C2H7N4VTe2 (Pnma) was studied in ML-r2SCAN+rVV10, where its electron mass parallel to the c-axis equals 5.3 m₀. Hf2N3Rb (P-3m1) was studied in ML-r²SCAN, where its electron mass parallel to the c-axis equals 0.94 m₀. Within ML-r2SCAN+U, AgF6MgRh (R-3c) is found to have an electron mass parallel to the c-axis of 7.6 m₀. Within ML-r²SCAN, Al3C2LaMgN2 (C2/m) is found to have an electron mass parallel to the c-axis of 1.11 m₀. Within ML-r²SCAN, AcKO2 (R-3m) is found to have an electron mass parallel to the c-axis of 0.49 m₀. CaHf2Mg2O7 (P21/c) was studied in ML-r²SCAN, where its electron mass parallel to the c-axis equals 1.19 m₀. CaYS2F (P4/nmm) was studied in ML-r2SCAN+rVV10, where its electron mass parallel to the c-axis equals 3.7 m₀. Within ML-r²SCAN, CaCuO3Sr (Imm2) is found to have an electron mass parallel to the c-axis of 6.0 m₀.